Estimates for ideal, clean interfaces

* F-43m CdS(100) on F-43m VFeSb(100): surrogate r2SCAN+rVV10 work of separation W_sep 2.31 J m-2
* YPt3(100) [Pm-3m]/ZrIr3(111) [Pm-3m]: surrogate r2SCAN+rVV10 work of separation W_sep 4.32 J m-2
* Ir3Si(001) [I4/mcm]/ZrSi2(001) [Cmcm]: surrogate r2SCAN+rVV10 work of separation W_sep 4.85 J m-2
* TiO(201) [C2/m]/PtSb(10-10) [P63/mmc]: surrogate r2SCAN+rVV10 work of separation W_sep 2.08 J m-2
* Fd-3m TiW(100) [bcc (100)] on Fm-3m TaN(100): surrogate r2SCAN+rVV10 work of separation W_sep 5.44 J m-2
* Im-3m W(100) on I-42d AgInSe2(110): surrogate r2SCAN+rVV10 (remark: this method failed a lab check: work of separation) work of separation W_sep 2.5 J m-2
* LiCl(100) [Fm-3m]/SrO2(001) [I4/mmm]: surrogate r2SCAN+rVV10 work of separation W_sep 0.68 J m-2
* Sr3SiO(010) [Pnma]/NaI(100) [Fm-3m]: surrogate r2SCAN+rVV10 work of separation W_sep 0.47 J m-2
* NdMg2(111) [Fd-3m]/Ca2Pt3O8(0001) [R-3m]: surrogate r2SCAN+rVV10 (remark: this method failed a lab check: work of separation) work of separation W_sep 2.92 J m-2
* TbMg(111) [Pm-3m]/Au(111) [Fm-3m]: surrogate r2SCAN+rVV10 work of separation W_sep 3.06 J m-2
* Mo3Si(100) [Pm-3n]/V3Ge(111) [Pm-3n]: surrogate r2SCAN+rVV10 work of separation W_sep 4.8 J m-2
* PtSi(100) [Pnma]/LaS(100) [Fm-3m]: surrogate r2SCAN+rVV10 work of separation W_sep 2.09 J m-2
* MgB2(10-10) [P6/mmm]/Hf3Ge2(100) [P4/mbm]: surrogate r2SCAN+rVV10 work of separation W_sep 4.62 J m-2
* V2GaC(10-10) [P63/mmc]/MgSiAs2(101) [I-42d]: surrogate r2SCAN+rVV10 (remark: this method failed a lab check: work of separation) work of separation W_sep 1.44 J m-2
* Ni3Ge(111) [Pm-3m]/Ni3B(010) [Pnma]: surrogate r2SCAN+rVV10 work of separation W_sep 4.54 J m-2
* W(111) [Im-3m]/K3P(10-10) [P63/mmc]: surrogate r2SCAN+rVV10 (remark: this method failed a lab check: work of separation) work of separation W_sep 1.11 J m-2